Estimates for ideal, clean interfaces

Compound; Method; Remark; Work of separation [J/m²]
Pm-3m NiAl(110) on P6_3/mmc AuSn(0001); ML-predicted r2SCAN+rVV10; -; 2.28
Re(0001)/Ni2Si(210) (Co2Si structure) interface; ML-predicted r2SCAN+rVV10; this method has passed no lab check, and failed one on pairs that react; 4.34
Fd-3m YIr2(111) on Fm-3m Al(111); ML-predicted r2SCAN+rVV10; -; 3.81
P63/mmc K3P(10-10) on Fddd Ag2SO4(001); ML-predicted r2SCAN+rVV10; -; 0.87
P4/nmm TaMoN(001) on I4/mcm V5Si3(100); ML-predicted r2SCAN+rVV10; -; 2.93
Cmcm BaPd(111) on Pm-3m Pd3Sn(100); ML-predicted r2SCAN+rVV10; -; 2.4
I4/mcm Mo2B(101) on Pm-3m HoMg(100); ML-predicted r2SCAN+rVV10; -; 3.49
P3_121 IrGe4(0001) on P6_3mc GaN(0001)A; ML-predicted r2SCAN+rVV10; this method failed a lab check: work of separation; 3.31
Cmcm CaSO4(100) on Fd-3m ZnAl2S4(111); ML-predicted r2SCAN+rVV10; -; 0.71
C2/m Ga2O3(100) on Cmm2 V2MoO8(010); ML-predicted r2SCAN+rVV10; -; 0.95
Fm-3m Li2S(111) on P-3m1 Ac2O3(01-11); ML-predicted r2SCAN+rVV10; -; 0.95
P-3m1 NiTe2(0001) on P-4m2 InGaSb2(100) [zincblende (110)]; ML-predicted r2SCAN+rVV10; this method failed a lab check: work of separation; 0.39